Estimated by a model fitted to DFT

| compound | functional | remark | work of separation [J/m²] |
|---|---|---|---|
| TmOI(001) (P4/nmm) with a BaWO4(001) (I41/a) overlayer | ML-r2SCAN+rVV10 | - | 0.3 |
| MnPd(110) (P4/mmm) with an Y5Si3(0001) (P63/mcm) overlayer | ML-r2SCAN+rVV10 | - | 2.8 |
| Na(110) coating on zircon-type ZrSiO4(100) | ML-r2SCAN+rVV10 | this method failed a lab check: a work of adhesion's change between two substrates | 0.7 |
| MnBi(10-10) (P63/mmc) with an YIr2(110) (Fd-3m) overlayer | ML-r2SCAN+rVV10 | - | 2.9 |
| Pb2O3(10-1) (P21/c) with a CaSnO3(010) (Pnma) overlayer | ML-r2SCAN+rVV10 | - | 1.3 |
| P-6m2 WN(10-10) on Pm-3m KNiF3(100) | ML-r2SCAN+rVV10 | this method failed a lab check: work of separation | 1.1 |
| P6/mmm YCo5(0001) on Fm-3m Al(111) | ML-r2SCAN+rVV10 | - | 4.8 |
| InSe(0001) (R3m) with an Ir(100) (Fm-3m) overlayer | ML-r2SCAN+rVV10 | this method failed a lab check: work of separation | 1.5 |
| Hf2Ge(112) (I4/mcm) with a HoTl(111) (Pm-3m) overlayer | ML-r2SCAN+rVV10 | - | 3 |
| I4/mcm Zr2Ni(101) on P63/mmc MoSe2(0001) | ML-r2SCAN+rVV10 | this method failed a lab check: work of separation | 1.4 |
| LaOBr(001) (P4/nmm) with an YSF(10-10) (P63/mmc) overlayer | ML-r2SCAN+rVV10 | - | 0.3 |
| YScO3(110) (Pnma) with a La4Ti3O12(0001) (R-3) overlayer | ML-r2SCAN+rVV10 | - | 2 |
| Ga(010) coating on Ta-terminated ε-Fe2N-type Ta2N(10−11) | ML-r2SCAN+rVV10 | this method has passed no lab check, and failed one on pairs that react | 3.8 |
| AuZn(111) (Pm-3m) with a LiPd(0001) (P-6m2) overlayer | ML-r2SCAN+rVV10 | - | 2.6 |
| NiAl(110) (Pm-3m) with a ScPd3(100) (Pm-3m) overlayer | ML-r2SCAN+rVV10 | - | 3.6 |
| FeF2(001) (P42/mnm) with a MgO(100) (Fm-3m) overlayer | ML-r2SCAN+rVV10 | - | 1.3 |
| TaON(11-1) (P21/c) with an OsAl2(001) (I4/mmm) overlayer | ML-r2SCAN+rVV10 | - | 2.2 |
| Hf3Si2(110) (P4/mbm) with a Nb3Al2C(110) (P4132) overlayer | ML-r2SCAN+rVV10 | - | 4.5 |
| TiRe(110) (Pm-3m) with a LaSn3(110) (Pm-3m) overlayer | ML-r2SCAN+rVV10 | - | 3 |
| CuAl2(211) (I4/mcm) with a TiGa3(101) (I4/mmm) overlayer | ML-r2SCAN+rVV10 | - | 2.6 |
| MoO2(010) (P21/c) with a PtSe2(0001) (P-3m1) overlayer | ML-r2SCAN+rVV10 | - | 0.3 |
| Ta(110) (Im-3m) with a Pt2Si(101) (I4/mmm) overlayer | ML-r2SCAN+rVV10 | - | 4.1 |